Estimated by a model fitted to DFT

With ML-predicted r²SCAN+rVV10, we obtain for the rhombohedral CsICl2 (01-12)/triclinic Nb2Se9 (010) interface a work of separation of 0.32 J m-2.

Calculations on P63/mmc Cr2AlC(0001) on R-3 CrBr3(0001) with ML-predicted r²SCAN+rVV10 (remark: this method failed a lab check: work of separation) yield a work of separation of 0.41 J m-2.

With ML-predicted r²SCAN+rVV10, we obtain for P-62m Pd2Si(11-21) on I4122 CdAs2(110) (remark: this method failed a lab check: work of separation) a work of separation of 1.3 J m-2.

With ML-predicted r²SCAN+rVV10, we obtain for the bcc K (110)/tetragonal CuAu (110) interface a work of separation of 1.24 J m-2.

Calculations on the cubic TiN (100)/cubic RuAl (111) interface with ML-predicted r²SCAN+rVV10 yield a work of separation of 2.91 J m-2.

With ML-predicted r²SCAN+rVV10, we obtain for the cubic Rb2TeCl6 (110)/cubic GeTe (110) interface a work of separation of 0.31 J m-2.

Calculations on Nb(110) on SiO2(001) (α-cristobalite structure) with ML-predicted r²SCAN+rVV10 (remark: this method failed a lab check: a work of adhesion's change between two substrates) yield a work of separation of 2.85 J m-2.

With ML-predicted r²SCAN+rVV10, we obtain for the orthorhombic RuB2 (100)/hexagonal Nb5N6 (0001) interface a work of separation of 2.6 J m-2.

Calculations on the cubic MgSe2 (100)/cubic BaZrO3 (100) interface with ML-predicted r²SCAN+rVV10 yield a work of separation of 0.67 J m-2.

With ML-predicted r²SCAN+rVV10, we obtain for the interface between Nb (110) and AlPO4 (10−12) (remark: this method failed a lab check: a work of adhesion's change between two substrates) a work of separation of 1.97 J m-2.

Calculations on the cubic HoTe (100)/β-Mo2N (001) interface with ML-predicted r²SCAN+rVV10 yield a work of separation of 2.29 J m-2.

Calculations on the orthorhombic Cs2P3 (111)/α-Mg3Sb2 (10-11) interface with ML-predicted r²SCAN+rVV10 yield a work of separation of 0.43 J m-2.

With ML-predicted r²SCAN+rVV10, we obtain for the hexagonal NiSb (10-11)/orthorhombic BaCeO3 (010) interface (remark: this method failed a lab check: work of separation) a work of separation of 1.29 J m-2.

With ML-predicted r²SCAN+rVV10, we obtain for the body-centered tetragonal In (001)/cubic LaTe (100) interface a work of separation of 1.24 J m-2.

With ML-predicted r²SCAN+rVV10, we obtain for the interface between Ti (0001) and NiSi (111) (remark: this method has passed no lab check, and failed one on pairs that react) a work of separation of 4.61 J m-2.

Calculations on the half-Heusler TaRuSb (110)/cubic Bi2Sn2O7 (110) interface with ML-predicted r²SCAN+rVV10 yield a work of separation of 1.87 J m-2.